{"formula": "amorphous Al49La44Zr7 oxide", "xc": "ML-r2SCAN+rVV10", "remark": "a learned potential made the glass", "gravimetric density [g cm⁻³]": 4.93}
{"formula": "Al0.63Ca0.17Zr0.12Si0.08O0.635N0.586 glass", "xc": "ML-r2SCAN+rVV10", "remark": "a learned potential made the glass", "gravimetric density [g cm⁻³]": 3.38}
{"formula": "amorphous Zn65Co22Ba13 oxide", "xc": "ML-r2SCAN+rVV10", "remark": "a learned potential made the glass", "gravimetric density [g cm⁻³]": 5.55}
{"formula": "60.7HfO2·27WO3·12.4Al2O3 glass", "xc": "ML-r2SCAN+rVV10", "remark": "a learned potential made the glass", "gravimetric density [g cm⁻³]": 7.25}